Surrogate-model predictions

compound  theory  remark  work of separation W<sub>sep</sub> [J/m2]
NbIr(101) [P4/mmm]/TiB(101) [Pnma]  ML-estimated r²SCAN+rVV10  -  4.46
HfSi(001) [Pnma]/LaSn<sub>3</sub>(110) [Pm-3m]  ML-estimated r²SCAN+rVV10  -  2.02
Co<sub>2</sub>AlSi<sub>2</sub>(0001) [P-3m1]/LaB<sub>6</sub>(111) [Pm-3m]  ML-estimated r²SCAN+rVV10  -  1.93
CuGaO<sub>2</sub>(01-12) [R-3m]/Li<sub>2</sub>PdO<sub>2</sub>(001) [Immm]  ML-estimated r²SCAN+rVV10  -  1.1
Sn(110) [I4<sub>1</sub>/amd]/CuS<sub>2</sub>(100) [Pa-3]  ML-estimated r²SCAN+rVV10  -  0.78
LaSe(100) [Fm-3m]/Cr<sub>3</sub>C(010) [Pnma]  ML-estimated r²SCAN+rVV10  -  2.72
Yb(110) [Fm-3m]/NdPt<sub>2</sub>(110) [Fd-3m]  ML-estimated r²SCAN+rVV10  -  2.82
WB<sub>2</sub>(10-12) [P6<sub>3</sub>/mmc]/CsF(100) [Fm-3m]  ML-estimated r²SCAN+rVV10  this method failed a lab check: work of separation  0.71